# Predictions of a model fitted to DFT for possibly hypothetical materials (not simulated directly)

With ML-r2SCAN with HSE06 band edges, we obtain for a TiNi2Ga contact to aluminum phosphide (110) (remark: this method failed a lab check) an electron barrier of 0.59 eV.

Calculations on an erbium dihydride contact to gallium arsenide (001) with ML-r2SCAN with HSE06 band edges (remark: this method failed a lab check; 4f levels left out) yield an electron barrier of 0.29 eV.

Calculations on a TiPt8 contact to zinc oxide (10-10) with ML-r2SCAN with HSE06 band edges (remark: this method failed a lab check) yield an electron barrier of -0.03 eV.

Calculations on a pentavanadium trisilicide contact to InGaP2(001) with ML-r2SCAN with HSE06 band edges (remark: this method failed a lab check) yield an electron barrier of 0.79 eV.

Calculations on a rhodium ditelluride contact to SiGe(110) with ML-r2SCAN with HSE06 band edges (remark: this method failed a lab check) yield an electron barrier of 0.73 eV.

With ML-r2SCAN with HSE06 band edges, we obtain for RuO2 on Si(110) (remark: this method failed a lab check) an electron barrier of 0.43 eV.

Calculations on MoNi3 on GaP(110) with ML-r2SCAN with HSE06 band edges (remark: this method failed a lab check) yield an electron barrier of 1.24 eV.

Calculations on a dititanium nitride contact to gallium nitride (000-1) with ML-r2SCAN with HSE06 band edges (remark: this method failed a lab check) yield an electron barrier of 0.76 eV.